Surrogate-model predictions

{"compound": "Si", "space_group": "Fd-3m", "system": "La migration by the interstitial mechanism, diamond-cubic, charge +1", "method": "ML-r2SCAN", "hopping barrier for long-range diffusion [eV]": 1.51}
{"compound": "TiO2", "space_group": "I41/amd", "system": "+3 state of mobile interstitial Cu, anatase", "method": "ML-r2SCAN", "migration enthalpy [eV]": 1.07}
{"compound": "HfO2", "space_group": "Pca21", "system": "Pd atom at an interstitial site [+2], polar orthorhombic", "method": "surrogate r2SCAN", "migration enthalpy [eV]": 2.24}
{"compound": "SiC", "system": "Ta atom at an interstitial site in the 0 charge state, 3C", "method": "ML-estimated r2SCAN", "activation energy for migration [eV]": 1.63}
{"compound": "ZrO2", "space_group": "P42/nmc", "system": "Fe(i) with charge +2, tetragonal", "method": "ML-estimated HSE06", "migration energy [eV]": 2.13}
{"compound": "GaSb", "system": "interstitial F atoms, q = -1, zinc-blende", "method": "estimated r2SCAN", "migration barrier [eV]": 0.97}
{"compound": "InP", "space_group": "F-43m", "system": "interstitially diffusing Ge carrying total charge +4, zinc-blende", "method": "ML-estimated HSE06", "migration barrier [eV]": 2.05}
{"compound": "rutile SnO2", "system": "Mn_i, q = 0", "method": "surrogate r2SCAN", "migration enthalpy [eV]": 0.3}
{"compound": "zinc-blende GaP", "system": "Zr interstitial carrying total charge 0", "method": "ML-HSE06", "energy barrier for diffusion (excluding formation) [eV]": 1.63}
{"compound": "GeO2", "system": "In on Ge moving with a neighbouring V_Ge carrying total charge -5, rutile", "method": "ML-estimated r2SCAN", "diffusion barrier [eV]": 2.51}
{"compound": "LiTaO3", "space_group": "R3c", "system": "+1 state of the interstitial B atom, rhombohedral", "method": "ML-predicted r2SCAN", "hopping barrier for long-range diffusion [eV]": 1.2}
{"compound": "bulk 2H-WSe2", "system": "interstitial S atom carrying total charge +2", "method": "surrogate r2SCAN", "migration enthalpy [eV]": 1.22}
{"compound": "rhombohedral YOF", "system": "Mn(i)^+3", "method": "ML-predicted r2SCAN", "long-range migration barrier [eV]": 2.16}
{"compound": "fluorite CaF2", "system": "interstitial N with charge +3", "method": "ML-estimated HSE06", "migration barrier [eV]": 0.91}
{"compound": "Si3N4", "space_group": "P63/m", "system": "interstitial Re diffusion, β-phase, charge +1", "method": "estimated r2SCAN", "kinetic barrier to long-range diffusion [eV]": 0.97}
{"compound": "ZnTe", "system": "+3 state of Y(i), zinc-blende", "method": "ML-HSE06", "migration barrier [eV]": 1.38}